Calculated results with some random noise added

According to approximate DFT (r2SCAN), vacancy-mediated F diffusion on the O sublattice in zirconium(IV) oxide [P4₂/nmc] (tetragonal, 3+ charge state) (remark: The guest and the vacancy have formal charges of one sign, so they may repel, and be kept together only by the definition) has a migration energy in the (0 0 1) plane of 0.89 eV. At the approximate DFT (r2SCAN) level, vacancy-mediated Re diffusion on the Pt sublattice in platinum shows a 3D migration barrier of 3.27 eV. According to approximate DFT (r2SCAN), N migration by the vacancy mechanism in GeO2 [P3121] (α-quartz, on O's site, paired with a vacancy of O, charge +1) (remark: r2SCAN's barrier changed by -0.34 eV from the smaller supercell to the larger, so it may not be converged in the cell's size; In r2SCAN a form with the empty site further from the guest, or the host further rearranged, lies up to 1.4 eV below the lowest compact form; The r2SCAN search in 243 sites also met a path whose top is at only about 2.0 eV) has a 3D migration barrier of 2.86 eV. According to approximate hybrid DFT (HSE06), diffusion of interstitial Mg in yttrium sesquioxide [Ia-3] (bixbyite, 2+ charge state) has a 3D migration barrier of 0.73 eV. At the approximate hybrid DFT (HSE06) level, diffusion of interstitial Ag in yttrium aluminium garnet [Ia-3d] (garnet, 1+ charge state) shows a 3D migration barrier of 0.29 eV. According to approximate DFT (r2SCAN), diffusion of interstitial Ge in scandium sesquioxide [Ia-3] (bixbyite, 4+ charge state) has a 3D migration barrier of 1.9 eV. According to approximate hybrid DFT (HSE06), vacancy-mediated Ga diffusion on the Ca sublattice in calcium difluoride [Fm-3m] (fluorite-type, 1- charge state) has a 3D migration barrier of 1.33 eV. According to approximate DFT (r2SCAN), P migration by the interstitial mechanism in BN [P63/mmc] (hexagonal, charge +1, unpaired electrons: 2) has a migration energy in the (0 0 1) plane of 0.03 eV.